Estimates for ideal, clean interfaces

When a film of Ti3SiC2(0001) on ZnO(0001)B is calculated with ML-estimated r²SCAN+rVV10 (remark: this method failed a lab check: work of separation), the work of separation is 4.39 J/m². We ran ML-estimated r²SCAN+rVV10 on a film of SrTl(100) on Zn(0001) and found that its work of separation is 1.45 J/m². We ran ML-estimated r²SCAN+rVV10 on Im-3m Li(110) on Fm-3m Au(111) and found that its work of separation is 2.36 J/m². We ran ML-estimated r²SCAN+rVV10 on a film of YPt2(110) on Rb2PtS2(001) (remark: this method failed a lab check: work of separation) and found that its work of separation is 0.99 J/m². We ran ML-estimated r²SCAN+rVV10 on Pnnm FeAs2(010) on R-3m Ba3V2O8(0001) and found that its work of separation is 0.37 J/m². We ran ML-estimated r²SCAN+rVV10 on a film of Co2MnSi(110) on LiZnN(110) (remark: this method failed a lab check: work of separation) and found that its work of separation is 2.03 J/m². When Pm-3m LaZn(110) on R-3m TlSbTe2(10-14) is calculated with ML-estimated r²SCAN+rVV10 (remark: this method failed a lab check: work of separation), the work of separation is 1.76 J/m². When a film of V2AlC(0001) on BaF2(111) is calculated with ML-estimated r²SCAN+rVV10 (remark: this method failed a lab check: work of separation), the work of separation is 0.77 J/m². We ran ML-estimated r²SCAN+rVV10 on P63/mmc Zr2N2S(0001) on R-3m KLaO2(0001) and found that its work of separation is 0.42 J/m². When a film of NiSb(0001) on LaCd(110) is calculated with ML-estimated r²SCAN+rVV10, the work of separation is 2.83 J/m². When I-42d CuBS2(110) on Pnnm CaBr2(100) is calculated with ML-estimated r²SCAN+rVV10, the work of separation is 0.28 J/m². When a film of GaSb(110) on RbDyO2(0001) is calculated with ML-estimated r²SCAN+rVV10, the work of separation is 0.25 J/m². We ran ML-estimated r²SCAN+rVV10 on P-6m2 TaN(10-10) on Cmcm LaRh(010) and found that its work of separation is 1.96 J/m². We ran ML-estimated r²SCAN+rVV10 on a film of NiSb(10-10) on CuGaS2(110) (remark: this method failed a lab check: work of separation) and found that its work of separation is 0.88 J/m². We ran ML-estimated r²SCAN+rVV10 on a film of HfSe3(001) on Bi2Te3(0001) and found that its work of separation is 0.28 J/m². When Fm-3m Ca(110) on Pm-3m KZnF3(110) is calculated with ML-estimated r²SCAN+rVV10 (remark: this method failed a lab check: work of separation), the work of separation is 1.95 J/m².